The (104̄) face of monoclinic Nb₃Ag₅ (space group P2₁/m) was studied in ML-r2SCAN meta-GGA, where its surface energy equals 1.44 J m-2.
The (100) face of cubic Y₆ZnSn (space group Pm3̄) was studied in ML-DFT (PBEsol), where its surface energy equals 1.06 J m-2.
Within ML-r2SCAN meta-GGA, the (110) face of tetragonal Ti₂Ni₂Sn (space group P4/mbm) is found to have a surface energy of 1.89 J m-2.
Within ML-r2SCAN meta-GGA, the (001) face of monoclinic Ac₁₅Zr₄Ni₆Bi₅ (space group C2/m) is found to have a surface energy of 0.63 J m-2.